compound	symmetry	system	functional	remark	result
CsNiCl3	P63cm, hexagonal	-	ML-HSE06	-	optical permittivity ε_opt 2.97
amorphous Si-Ti-O (cation ratio Si:Ti = 57:43)	-	-	ML-r²SCAN	a learned potential made the glass	estimated Eg (with band tails) 3.28 eV
Pd3Si2	P4/mbm, tetragonal	(111) surface plane	ML-r²SCAN	-	workfunction 4.79 eV
amorphous Ge-Ti-O (cation ratio Ge:Ti = 53:47)	-	-	ML-r2SCAN with HSE06's shift	a learned potential made the glass; this method failed a lab check	estimated Tauc optical gap 4.51 eV
Nb2Co3Mg	P63/mmc	-	ML-r²SCAN	-	estimated Eg 0.00 eV
Nd2NCl3	Pbcn, orthorhombic	(100) surface plane, from the bulk band edges	ML-r²SCAN	4f levels left out	IP 6.77 eV
Si0.34375Ge0.65625/ZnS0.375Te0.625 on InP(001)	-	-	ML-HSE06+SOC	this method failed a lab check	valence band discontinuity ΔEv (positive if higher in Si0.34375Ge0.65625) 0.76 eV
Sn(100) contact to 1L-GaS	-	-	ML-r2SCAN+rVV10 with HSE06 band edges	this method failed a lab check	φBn 0.67 eV
Zr	P6/mmm, hexagonal	dilute limit of Ag doping	ML-r²SCAN	-	dissolution energy from the elemental solute 0.29 eV
CeAs2O7	Pcc2, orthorhombic	-	ML-r2SCAN+U	-	incompressibility 52 GPa
monolayer InSe on Ru(10-11)	-	-	ML-r2SCAN+rVV10 with HSE06 band edges	this method failed a lab check	φBn 0.98 eV
KCaAsO4	Pna21	(100) surface	ML-r²SCAN	-	IP 5.29 eV
Hf8Sb	I4/mmm	(001) surface	ML-r²SCAN	-	workfunction 3.81 eV
Sm2Cu(SO4)2(TeO3)2	P-1	-	ML-r2SCAN and HSE06	-	optical permittivity ε_opt 3.24
SrZrN2(10-14) (R-3m) on top of TaS2(0001) (P63/mmc)	-	-	ML-r2SCAN+rVV10	this method failed a lab check	interfacial work of separation 1.05 J/m²
MgB2S4	P21/c, monoclinic	-	ML-r2SCAN+rVV10, without spin-orbit coupling, averaged at 300 K, over all directions	-	average hole effective mass 1.82 m0